{"formula": "Nd₄InTe₃", "sg": "No. 139", "xc": "ML-r2SCAN meta-GGA", "incompressibility [GPa]": 58}
{"formula": "CaLaY₁₄", "sg": "No. 38", "xc": "ML-r2SCAN meta-GGA", "incompressibility [GPa]": 37}
{"formula": "Cs2TlRhF6", "sg": "Fm-3m", "xc": "ML-r2SCAN+U", "incompressibility [GPa]": 43}
{"formula": "Ti₂VSb", "sg": "No. 164", "xc": "ML-r2SCAN meta-GGA", "incompressibility [GPa]": 113}
{"formula": "CuCrO₄", "sg": "No. 74", "xc": "ML-r2SCAN+U", "incompressibility [GPa]": 59}
{"formula": "ScZrAu₂Zn₂", "sg": "No. 164", "xc": "ML-r2SCAN meta-GGA", "incompressibility [GPa]": 115}
{"formula": "CuSn₂Sb₃", "sg": "No. 9", "xc": "ML-r2SCAN meta-GGA", "incompressibility [GPa]": 49}
{"formula": "ordered LaAs₀.₅P₀.₅", "sg": "No. 123", "xc": "ML-r2SCAN+rVV10", "incompressibility [GPa]": 75}